Neural-network predictions for possibly hypothetical materials (not first-principles results):

Q: What does ML-r2SCAN+rVV10 give for HgPb₂Br₂ in R-3m, No. 166?
A: The average electron effective mass is 0.29 m_e.

Task: estimate the ML-r2SCAN+rVV10 result for HfFe₂Se₄ in C2/m, No. 12.
Answer: average electron effective mass 1.01 m_e

Task: estimate the ML-r2SCAN+rVV10 result for Sn₁₃H₉BCl₃P in P-1, No. 2.
Answer: average electron effective mass 0.48 m_e

Q: What does ML-r²SCAN give for NiK₂H₅ in P4/mmm, No. 123?
A: The average electron effective mass is 0.81 m_e.

Task: estimate the ML-r2SCAN+rVV10 result for C₃₉H₃₁NO₄S in P1, No. 1.
Answer: average electron effective mass 10.5 m_e

Q: What does ML-r²SCAN give for CrGe₂Se₂O₇ in C2, No. 5?
A: The average electron effective mass is 2.42 m_e.

Task: estimate the ML-r²SCAN result for Sr6Lu2W3O18 in R-3m.
Answer: average electron effective mass 1.65 m_e

Task: estimate the ML-r2SCAN+rVV10 result for YInP₂O₈ in Pna2₁, No. 33.
Answer: average electron effective mass 0.56 m_e

Task: estimate the ML-r2SCAN+U result for V₃MgO₈ in P2₁/m, No. 11.
Answer: average electron effective mass 5.8 m_e

Q: What does ML-r2SCAN+rVV10 give for C₁₀H₇BrN₂O₂ in P-1, No. 2?
A: The average electron effective mass is 6.4 m_e.

Task: estimate the ML-r²SCAN result for SmRhO3 in P4/mnc.
Answer: average electron effective mass 1.52 m_e

Task: estimate the ML-r2SCAN+rVV10 result for BeNaKCl₄ in P2₁/m, No. 11.
Answer: average electron effective mass 0.44 m_e

Q: What does ML-r2SCAN+U give for SrCa3Mn4O12 in Pm?
A: The average electron effective mass is 0.58 m_e.

Task: estimate the ML-r2SCAN+rVV10 result for ZnCaOTe in P6₃mc, No. 186.
Answer: average electron effective mass 0.31 m_e

Task: estimate the ML-r²SCAN result for Zn₃YBa₂F₁₃ in Fm-3m, No. 225.
Answer: average electron effective mass 0.55 m_e

Task: estimate the ML-r2SCAN+rVV10 result for Si15H11NO2S in P-1.
Answer: average electron effective mass 1.50 m_e

Task: estimate the ML-r2SCAN+rVV10 result for LaCa₂LiSe₄ in P2/m, No. 10.
Answer: average electron effective mass 0.49 m_e

Task: estimate the ML-r2SCAN+rVV10 result for Ca7MgTe2P4 in P-1.
Answer: average electron effective mass 0.67 m_e

Q: What does ML-r2SCAN+U give for MnBa₄SbO₈ in P2₁, No. 4?
A: The average electron effective mass is 4.2 m_e.

Q: What does ML-r²SCAN give for CuIn₄MnSc₃Se₃S₉ in Cm, No. 8?
A: The average electron effective mass is 0.53 m_e.

Q: What does ML-r²SCAN give for BiGa₅Sc₆Sr₈Sb₄O₃₂ in P2₁2₁2₁, No. 19?
A: The average electron effective mass is 1.52 m_e.

Q: What does ML-r2SCAN+rVV10 give for CdBeSe2 in I-42d?
A: The average electron effective mass is 0.191 m_e.

Q: What does ML-r2SCAN+U give for CuSiV₂O₆ in P1, No. 1?
A: The average electron effective mass is 6.5 m_e.

Q: What does ML-r2SCAN+U give for Co₆Mn₄GaO₁₆ in Cm, No. 8?
A: The average electron effective mass is 2.29 m_e.